Approximate values from a learned model (not first-principles results)

When a niobium atom occupying a zirconium lattice site (Nb$_\text{Zr}$) in tetragonal Zr$_{3}$GeO$_{8}$ (I$\bar{4}$2m, no. 121) is calculated with ML-DD-RSH-CAM (remark: further charges may be stable), the (−1/0) defect level above the top of the valence band is 5.12 eV.

When a vanadium atom occupying a titanium lattice site in monoclinic Al$_{2}$Ti$_{4}$O$_{11}$ (C2/c, no. 15) is calculated with ML-DD-RSH-CAM (remark: further charges may be stable), the (−1/0) defect level above the top of the valence band is 3.30 eV.